# Surrogate-model predictions for known or invented materials (not simulated directly)

We ran ML-r2SCAN on Sr2MnHfS5 [Cmc21] (at 300 K) and found that its median free path (heat carriers) is 15.2 nm. When BaNbF7 [Pa-3, cubic] (at T = 300 K) is calculated with ML-r2SCAN, the median free path (heat carriers) is 6.0 nm. We ran ML-r2SCAN on Sm2SiO4(CN2) [P21/c, monoclinic] (at T = 300 K) and found that its median free path (heat carriers) is 14.7 nm. We ran ML-r2SCAN on La2CuSbS5 [Cmc21, orthorhombic] (at T = 300 K) and found that its median free path (heat carriers) is 11.4 nm. When CaAsIn [Pm] (at 300 K) is calculated with ML-r2SCAN, the median free path (heat carriers) is 18.2 nm. We ran ML-r2SCAN on NaYO2 (sodium yttrium oxide) [C2/c, monoclinic] (at T = 300 K) and found that its median free path (heat carriers) is 39 nm. We ran ML-r²SCAN+rVV10 on Cs3Ag3P2 [Cmce, orthorhombic] (at T = 300 K) and found that its median free path (heat carriers) is 9.8 nm. We ran ML-r2SCAN on Ga2GeO5 [P-1, triclinic] (at T = 300 K) and found that its median free path (heat carriers) is 65 nm.